Surrogate-model predictions for possibly hypothetical materials

ML-DFT (r2SCAN) gives melt-quenched amorphous W64Zr25B11 (at.%) (remark: a learned potential made the glass; the modulus is about 15% above a fully relaxed glass's) an elastic modulus of 166 GPa. ML-r²SCAN+rVV10 predicts that H21C10SeNO2 (space group P-3) has a predicted E_gap of 4.2 eV. ML-DFT (r2SCAN) predicts that BiInS2 (space group #193) has a bulk modulus B of 55 GPa. ML-DFT (r2SCAN) predicts that the (20-21) surface of YTiB4 (space group P6/mmm) has a work function Φ of 3.4 eV. ML-hybrid DFT (HSE06) gives SrTa2O3(PO4)2 (space group #166) an ε_inf of 3.3. ML-r²SCAN+U and HSE06 gives Sr4La3Fe4Rh2O18 (space group P321) a static relative permittivity of 29. ML-r²SCAN+U on a learned potential's paths predicts that Cs diffusion via vacancies in MnCs2 (space group #62) (path: the easiest) has a migration barrier Em of 0.2 eV. ML-DFT (r2SCAN) predicts that glassy W43Te48S9 (at.%) (remark: a learned potential made the glass) has a static k value of 18.